Estimated by a model fitted to DFT

At the ML-r2SCAN+rVV10 level, ZrRh<sub>3</sub>(100) on PrOI(001) (remark: this method failed a lab check: work of separation) shows a W<sub>sep</sub> of 1 J m-2.
At the ML-r2SCAN+rVV10 level, FePd(101) on Si<sub>3</sub>Ge(112) [diamond structure (110)] (remark: this method failed a lab check: work of separation) shows a W<sub>sep</sub> of 2.93 J m-2.